formula & symmetry & theory & result \\
\hline
Ba$_{2}$AgSe$_{2}$Br & I$\bar{4}$2d & ML-r2SCAN+rVV10 & average volume per atom 31.1 A^3/atom \\
Ho$_{2}$CuN$_{2}$F$_{2}$ & I4/mmm & ML-r2SCAN & hydrostatic bulk modulus 145 GPa \\